Fr2KGdCl6 (Fm-3m); ML-r2SCAN+rVV10; hole mass: 3.4 m_e
CaFe6SnB2O13 (Pm); ML-r2SCAN+U; hole mass: 19.3 m_e